Predictions of a model fitted to DFT for possibly hypothetical materials (not first-principles results)

Crystal  Space group  Case  Method  Remark  Result
Pm-3m SrMg(110) on P63/mmc ScGaO3(11-20)  -  -  ML-r²SCAN+rVV10 with HSE06 band edges  this method failed a lab check  electron barrier height 0.59 eV
CsCaInO3  F-43m  at T = 300 K  ML-r²SCAN  -  lattice thermal conductivity without isotope scattering 4.2 W/(m K)